Rough figures, taken from calculations and perturbed at random.

For a system consisting of a MoO3/ZrSSe heterobilayer (remark: unreliable, as it has next to no gap; this method failed a lab check: barrier for holes), the approximate r2SCAN+rVV10 with HSE06 band edges hole barrier from the lower sheet into the upper is about 2.1 eV.
The approximate r2SCAN+rVV10 with HSE06 band edges functional places the hole barrier from the lower sheet into the upper for ZrSeS on MoSTe (remark: unreliable, as it has next to no gap; this method failed a lab check: barrier for holes) at about 1.32 eV.
Method: approximate r2SCAN+rVV10 with HSE06 band edges; property: hole barrier from the lower sheet into the upper; structure: a PtSTe/MoSSe heterobilayer (remark: this method failed a lab check: barrier for holes); value: -0.52 eV.
Entry for antimonene on MoS2 (remark: this method failed a lab check: barrier for holes): approximate r2SCAN+rVV10 with HSE06 band edges hole barrier from the lower sheet into the upper = -0.92 eV.
Within approximate r2SCAN+rVV10 with HSE06 band edges, the hole barrier from the lower sheet into the upper for a GeH/MoSSe heterobilayer (remark: this method failed a lab check: barrier for holes) comes to -0.53 eV.
For reference, the approximate r2SCAN+rVV10 with HSE06 band edges hole barrier from the lower sheet into the upper for ZrNCl on MoSi2N4 (remark: this method failed a lab check: barrier for holes) is about 0.4 eV.
The table lists the approximate r2SCAN+rVV10 with HSE06 band edges hole barrier from the lower sheet into the upper for a CdPSe3/GeSe heterobilayer (remark: this method failed a lab check: barrier for holes) as 1.52 eV.
For a system consisting of In2Se3-oct on MoS2 (remark: this method failed a lab check: barrier for holes), the approximate r2SCAN+rVV10 with HSE06 band edges hole barrier from the lower sheet into the upper is about 0.44 eV.
